Estimates for ideal, clean interfaces

Pb(111) on Ti5Si3(10−10) (Mn5Si3 type) by ML-r2SCAN+rVV10 (remark: this method has passed no lab check, and failed one on pairs that react) -> W_sep 1.58 J/m^2
P6/mmm NdGa2(0001)/Pmmn Cu3Sn(021) junction by ML-r2SCAN+rVV10 -> W_sep 2.39 J/m^2
Pnma Ru2Si(001) on I4/mmm Sr2TiO4(001) by ML-r2SCAN+rVV10 (remark: this method failed a lab check: work of separation) -> W_sep 1.61 J/m^2
Ir(111) on HfO2(001) (baddeleyite structure) by ML-r2SCAN+rVV10 (remark: this method failed a lab check: a work of adhesion's change between two substrates) -> W_sep 1.48 J/m^2
Fm-3m ThO2(111)/Fm-3m AgBr(100) junction by ML-r2SCAN+rVV10 -> W_sep 0.54 J/m^2
I41md NbP(103)/P63/mcm Ti5Si3(10-10) junction by ML-r2SCAN+rVV10 -> W_sep 3.83 J/m^2
Fm-3m VH2(111)/P6/mmm ThIr5(10-10) junction by ML-r2SCAN+rVV10 -> W_sep 3.13 J/m^2
Pm-3m ZrRh3(110) on Fm-3m Au(110) by ML-r2SCAN+rVV10 -> W_sep 4.24 J/m^2
Pm-3m AuZn(110)/Pm-3m Cu3Au(110) junction by ML-r2SCAN+rVV10 -> W_sep 2.66 J/m^2
P-31m CdAs2O6(10-10) on R-3c AlF3(01-12) by ML-r2SCAN+rVV10 -> W_sep 1.41 J/m^2
F-43m AlSb(111)B/P-3m1 SrMg2As2(0001) junction by ML-r2SCAN+rVV10 -> W_sep 1.08 J/m^2
Pm-3m ScPt(110)/P41212 MgAs4(100) junction by ML-r2SCAN+rVV10 (remark: this method failed a lab check: work of separation) -> W_sep 1.51 J/m^2